Estimates for ideal, clean interfaces

estimated r²SCAN+rVV10 predicts that Zr3Te (110) on rhombohedral BaTiO3 (11-20) (remark: this method failed a lab check: work of separation) has a separation work of 2.53 J/m^2.
estimated r²SCAN+rVV10 predicts that RbDyS2 (0001) on cubic HfO2 (111) has a separation work of 0.22 J/m^2.
estimated r²SCAN+rVV10 gives Dy (0001) on TaIr3 (110) a separation work of 4.75 J/m^2.
estimated r²SCAN+rVV10 gives zinc-blende BN (110) on Ba2BiSbO6 (11-20) a separation work of 1.6 J/m^2.
estimated r²SCAN+rVV10 gives RuAl (110) on Co-terminated FeSi-structured CoSi (111) (remark: this method has passed no lab check, and failed one on pairs that react) an ideal work of separation (W_sep) of 3.78 J/m^2.
estimated r²SCAN+rVV10 predicts that W2C (010) on LaRu2 (111) has a separation work of 3.91 J/m^2.
estimated r²SCAN+rVV10 predicts that TiAl (101) on NbP (001) has a separation work of 4.02 J/m^2.
estimated r²SCAN+rVV10 predicts that F-43m NbRuSb(110) on Pm-3m BaZrO3(110) has a separation work of 2.14 J/m^2.
estimated r²SCAN+rVV10 gives CuTe (001) on SnSe2 (0001) (remark: this method failed a lab check: work of separation) a separation work of 0.28 J/m^2.
estimated r²SCAN+rVV10 predicts that V (110) on ZrTe2 (0001) has a separation work of 1.75 J/m^2.
estimated r²SCAN+rVV10 gives LuMg (110) on CaH2 (100) (remark: this method failed a lab check: work of separation) a separation work of 1.4 J/m^2.
estimated r²SCAN+rVV10 predicts that Pnnm In4Te3(010) on F-43m HfPdSn(100) has a separation work of 1.02 J/m^2.